{"compound": "Na4Zn6FeNiGe6Rh2", "space_group": "P1, #1", "method": "ML-r²SCAN", "formation energy [eV per atom]": -0.20}
{"compound": "LiRa2PO2N2", "space_group": "Cmc21, #36", "method": "ML-r²SCAN+rVV10", "predicted electronic band gap [eV]": 2.77}